ML-HSE06 + SOC gives In0.25Ga0.75As0.3125Sb0.6875/In0.3125Ga0.6875Sb grown on GaSb(110) a predicted band gap of In0.3125Ga0.6875Sb of 0.376 eV.
ML-HSE06 + SOC predicts that Si0.75Ge0.25/gallium arsenide grown on Si0.75Ge0.25(110) has a predicted band gap of GaAs of 1.08 eV.
ML-HSE06 + SOC predicts that In0.125Ga0.875As/Al0.875In0.125As0.1875Sb0.8125 grown on GaAs(001) has a predicted band gap of Al0.875In0.125As0.1875Sb0.8125 of 0.75 eV.
ML-HSE06 + SOC gives ZnO/In0.0625Al0.1875Ga0.75N on Al0.5625Ga0.4375N(10−10) a predicted band gap of In0.0625Al0.1875Ga0.75N of 3.12 eV.
ML-HSE06 + SOC gives Al0.0625Ga0.9375As0.5Sb0.5/zinc telluride grown on In0.535Al0.465As(001) a predicted band gap of ZnTe of 1.89 eV.
ML-HSE06 + SOC predicts that Zn0.25Cd0.75S/AlN0.375Sb0.625 grown on InP(001) has a predicted band gap of AlN0.375Sb0.625 of 1.34 eV.
ML-HSE06 + SOC predicts that In0.5Ga0.5P/aluminum phosphide grown on In0.9375Al0.0625P(001) has a predicted band gap of AlP of 1.47 eV.
ML-HSE06 + SOC gives Al0.375Ga0.625As0.5625Sb0.4375/In0.3125Ga0.6875As0.1875P0.8125 grown on InP(001) a predicted band gap of In0.3125Ga0.6875As0.1875P0.8125 of 1.14 eV.
ML-HSE06 + SOC predicts that aluminum antimonide/In0.5Al0.375Ga0.125P grown on GaP(110) has a predicted band gap of In0.5Al0.375Ga0.125P of 1.59 eV.
ML-HSE06 + SOC gives GaAs0.6875Sb0.3125/indium arsenide grown on InP(001) a predicted band gap of InAs of 0.335 eV.
ML-HSE06 + SOC predicts that Si0.125Ge0.875/Al0.8125Ga0.1875As grown on GaAs(110) has a predicted band gap of Al0.8125Ga0.1875As of 1.95 eV.
ML-HSE06 + SOC gives In0.25Al0.1875Ga0.5625As/Si0.03125Ge0.96875 on Si0.5Ge0.5(001) a predicted band gap of Si0.03125Ge0.96875 of 0.70 eV.
ML-HSE06 + SOC gives Hg0.4375Cd0.5625S0.8125Te0.1875/In0.3125Ga0.6875As0.25Sb0.75 grown on Zn0.125Cd0.875Se(001) a predicted band gap of In0.3125Ga0.6875As0.25Sb0.75 of 0.324 eV.
ML-HSE06 + SOC gives Hg0.125Zn0.4375Cd0.4375S0.4375Te0.5625/In0.5Al0.5As grown on InP(001) a predicted band gap of In0.5Al0.5As of 1.44 eV.
ML-HSE06 + SOC gives In0.6875Al0.3125As/In0.0625Al0.9375As grown on InAs0.5P0.5(001) a predicted band gap of In0.0625Al0.9375As of 1.48 eV.
ML-HSE06 + SOC predicts that GaAs0.1875Sb0.8125/indium arsenide grown on In0.3125Al0.6875As(110) has a predicted band gap of InAs of 0.365 eV.